* Cs2Li2GeTe4 (P-1): ML-HSE06 predicted band gap 1.7 eV
* CaLiBr₃H₂ (#46): ML-HSEsol predicted band gap 5.9 eV
* Rh₄SeO₄Te (#9): ML-DD-r2SCANH with spin-orbit coupling predicted band gap 0.7 eV
* Ga16Te20SeS3 (I-43m): ML-HSE06 predicted band gap 1.6 eV
* K₃RbBr₆ (#14): ML-HSE06 predicted band gap 3.5 eV
* Ti₅Ge₃N (#193): ML-HSE06 predicted band gap 0.0 eV
* VMn₂S₆ (#12): ML-HSE06 predicted band gap 0.0 eV
* Ta₈Al₇MnO₃₁F (#1): ML-HSE06 predicted band gap 3.4 eV
* Au₆Rh₃Fe₆Rb₅O₁₈ (#15): ML-HSE06 predicted band gap 2.1 eV
* BiI₂Br (#12): ML-HSE06 predicted band gap 2.9 eV
* Mo₆ZrLi₈N₁₂ (#162): ML-HSE06 predicted band gap 0.9 eV
* LaNaSiS₄ (#11): ML-HSE06 predicted band gap 3.4 eV
* Zn₃CaTe₄ (#31): ML-HSEsol predicted band gap 2.4 eV
* As₄Se₃ (tetraarsenic triselenide) (#166): ML-HSE06 predicted band gap 0.0 eV
* CdSrTl₂Cl₆ (#148): ML-HSE06 predicted band gap 5.0 eV
* Lu12OsTa3O28 (C2): ML-HSE06 predicted band gap 2.7 eV
* B₂Te₃ (#163): ML-HSE06 predicted band gap 1.0 eV
* Al₂Ge₁₀Cu₇ (#5): ML-HSE06 predicted band gap 0.0 eV
* In₂Te₃Se₂ (#8): ML-HSE06 predicted band gap 1.5 eV
* ScBaNaCl₆ (#163): ML-HSE06 predicted band gap 5.8 eV
* K5Ca3Mg2Al5F30 (Imma): ML-HSE06 predicted band gap 9.3 eV
* Ge₃W₄S₁₁ (#147): ML-HSE06 predicted band gap 1.2 eV
* CeNb2O7 (Pa-3): ML-HSE06 predicted band gap 3.8 eV
* ZnMg₄S₅ (#119): ML-HSE06 predicted band gap 4.1 eV